Estimates for ideal, clean interfaces

Formula & Functional & Remark & Interfacial work of separation [J m-2] \\
\hline
hexagonal GaN(10-10) on a Sr$_{2}$Ge(001) substrate & ML-predicted r2SCAN+rVV10 & - & 1.43 \\
Cu$_{2}$WS$_{4}$(001) on an AgCl(100) substrate & ML-predicted r2SCAN+rVV10 & - & 0.54 \\
SrSn$_{2}$As$_{2}$(0001) on a Cu(110) substrate & ML-predicted r2SCAN+rVV10 & - & 1.33 \\
Sr$_{2}$ZnN$_{2}$(001) on a BaMg$_{2}$P$_{2}$(0001) substrate & ML-predicted r2SCAN+rVV10 & - & 1.27 \\
Cmcm ZrSi2(010) on R-3m CaUO4(01-12) & ML-predicted r2SCAN+rVV10 & this method failed a lab check: work of separation & 2.26 \\
CaTiO$_{3}$(100) on a GaSb(110) substrate & ML-predicted r2SCAN+rVV10 & - & 0.42 \\
TmIn$_{3}$(100) on an AgI(110) substrate & ML-predicted r2SCAN+rVV10 & this method failed a lab check: work of separation & 0.96 \\
InP(100) on a VFeSb(110) substrate & ML-predicted r2SCAN+rVV10 & - & 2.58 \\